Estimated by a model fitted to DFT

{"formula": "film of Ar(111) on SiO2(100) [I-42d]", "xc": "ML-predicted r²SCAN+rVV10", "ideal work of separation (W_sep) [J m-2]": 0.18}
{"formula": "C2/m Ga2O3(100) on R-3m CuRhO2(01-12)", "xc": "ML-predicted r²SCAN+rVV10", "ideal work of separation (W_sep) [J m-2]": 2.17}
{"formula": "Pm-3m ScRh3(110) on Fm-3m Ac(110)", "xc": "ML-predicted r²SCAN+rVV10", "ideal work of separation (W_sep) [J m-2]": 3.86}
{"formula": "CuZn(110) on a V-terminated V3Si(001) substrate", "xc": "ML-predicted r²SCAN+rVV10", "remark": "this method has passed no lab check, and failed one on pairs that react", "separation work [J m-2]": 3.28}
{"formula": "Pt(001) on an InTaO4(−111) substrate", "xc": "ML-predicted r²SCAN+rVV10", "remark": "this method failed a lab check: a work of adhesion's change between two substrates", "separation work [J m-2]": 1.28}
{"formula": "film of FePt(001) on cubic TaN(100)", "xc": "ML-predicted r²SCAN+rVV10", "ideal work of separation (W_sep) [J m-2]": 3.39}
{"formula": "film of Rh2P(110) on HfSe3(001)", "xc": "ML-predicted r²SCAN+rVV10", "remark": "this method failed a lab check: work of separation", "ideal work of separation (W_sep) [J m-2]": 1.54}
{"formula": "Sr(001) on a TiO2-terminated BaTiO3(001) substrate", "xc": "ML-predicted r²SCAN+rVV10", "remark": "this method failed a lab check: a work of adhesion's change between two substrates", "separation work [J m-2]": 2.19}